Machine-learning estimates for known or invented materials (not first-principles results)

HfGe deposited on GaN(000-1); ML-r2SCAN with HSE06 band edges (remark: this method failed a lab check); Schottky barrier Φ<sub>n</sub> 0.67 eV